Machine-learning estimates, not calculations

With surrogate r2SCAN+rVV10, we obtain for a C2/m Ni3Sn4 (100)/Cmcm NiB (010) stack a work of separation (WoS) of 2.76 J/m2.
With surrogate r2SCAN+rVV10, we obtain for a R-3c InF3 (0001)/R-3c FeBO3 (0001) stack a work of separation (WoS) of 0.64 J/m2.
Calculations on the NaCl (110)/Zr (0001) interface with surrogate r2SCAN+rVV10 (remark: this method failed a lab check: a work of adhesion's change between two substrates) yield an interfacial cleavage energy of 0.89 J/m2.
With surrogate r2SCAN+rVV10, we obtain for a R-3c Al2O3 (0001)/P-3m1 ThCu2P2 (0001) stack a work of separation (WoS) of 0.81 J/m2.
Calculations on the PtCoO2 (01−12)/Be (0001) interface with surrogate r2SCAN+rVV10 (remark: this method has passed no lab check, and failed one on pairs that react) yield an interfacial cleavage energy of 3.04 J/m2.
With surrogate r2SCAN+rVV10, we obtain for the rutile-type SiO2 (110)/Ir (111) interface (remark: this method failed a lab check: a work of adhesion's change between two substrates) an interfacial cleavage energy of 0.82 J/m2.
With surrogate r2SCAN+rVV10, we obtain for a P2_1 HfZrO4 (001) [ferroelectric hafnia (100)]/Fm-3m PbF2 (111) stack a work of separation (WoS) of 1.56 J/m2.
Calculations on a Pm-3m TiRe (100)/R-3m Ti8C5 (0001) stack with surrogate r2SCAN+rVV10 yield a work of separation (WoS) of 5.75 J/m2.
Calculations on a P-3m1 Ag2BaS2 (10-11)/R-3m SmSI (0001) stack with surrogate r2SCAN+rVV10 yield a work of separation (WoS) of 0.32 J/m2.
With surrogate r2SCAN+rVV10, we obtain for a C2/m TaAs2 (20-1)/P6_3/mmc InGaO3 (10-12) stack (remark: this method failed a lab check: work of separation) a work of separation (WoS) of 1.83 J/m2.
With surrogate r2SCAN+rVV10, we obtain for the Sr-terminated SrSnO3 (010)/CuPd (110) interface (remark: this method failed a lab check: a work of adhesion's change between two substrates) an interfacial cleavage energy of 1 J/m2.
With surrogate r2SCAN+rVV10, we obtain for a Pm-3m FeRh (100)/I4/mmm Y2BiO2 (103) stack a work of separation (WoS) of 2.25 J/m2.